Surrogate-model predictions

compound	functional	remark	interfacial work of separation [J m-2]
Fm-3m Rh(110)/P4/mbm YB₄(110)	estimated r²SCAN+rVV10	-	4.69
P4/mmm TaRu(110)/P-6m2 WC(10-11)	estimated r²SCAN+rVV10	-	5.4
Cmcm Fe3Al2Si4(010) on Fm-3m NiSi2(111)	estimated r²SCAN+rVV10	-	3.05
Fm-3m Al(100)/I4/mmm Pt₂Si(100)	estimated r²SCAN+rVV10	-	3.09
Pnma TiB(001)/P4mm BaTiO₃(100)	estimated r²SCAN+rVV10	this method failed a lab check: work of separation	2.99
R-3 CaMgC₂O₆(10-11)/R-3m CaCN₂(01-12)	estimated r²SCAN+rVV10	-	0.61
Fm-3m Pt(110)/Pm-3m ThRh₃(110)	estimated r²SCAN+rVV10	-	4.97
Pm-3n V₃Sn(100)/Fm-3m Pt(100)	estimated r²SCAN+rVV10	-	5.34
Pm-3m CoAl(100)/Pm-3m BaNbO₃(100)	estimated r²SCAN+rVV10	-	4.76
Pnma Ir₃Si₄(100)/P6₃/mmc Hf(10-10)	estimated r²SCAN+rVV10	-	4.41
Fm-3m TbTe(100)/C2/m TiO(201)	estimated r²SCAN+rVV10	-	1.77
P21/c ZnAs2(010) on I4/mmm Nd2O2Te(103)	estimated r²SCAN+rVV10	-	0.53